Estimates, from a fitted model

ML-estimated thermal conductivity κ of Hf₂O(AsO₄)₂ (C2/m, #12) is 0.0233 W/(cm K) at RT.

ML-estimated thermal conductivity λ of Tl₂AsS₃ at 300 K: 0.64 W/(m K)

The ML-estimated total thermal conductivity of ordered Li₀.₅Rb₀.₅InSe₂ is roughly 0.0148 W/(cm K).

Hf₀.₁₉Ti₀.₈₁Se₂ features an ML-estimated room-temperature thermal conductivity of 2.30 W/(m K).

ML-estimated thermal conductivity k of CuGa2S4 is 1.0 W/mK at RT.

In Ag₁₂As₄Se₁₃ the ML-estimated thermal conductivity is 0.210 W/(m K) at room temperature.

It is known that PrAs₂ (praseodymium diarsenide) has an ML-estimated total thermal conductivity of 0.0166 W/(cm K).

Rh₂P₂.₂As₀.₈ [P-4c2, #116] | ML-estimated total thermal conductivity | 9.0 W/mK

ML-estimated thermal conductivity k of Zn₀.₈Cr₂Cu₀.₂S₄ at 300 K: 3.56 W/(m K)

Recall that the ML-estimated thermal conductivity k of SnTeS₄ is 2.1 W/(m K).

Likewise, Ba21Mn4Sb18 possesses an ML-estimated thermal conductivity of 1.2 W/m·K.

AlNiSeO; ML-estimated thermal conductivity κ; 11.8 W/(m K)

Among its properties, Cd₂Ge has an ML-estimated thermal conductivity of 32.8 W/m·K.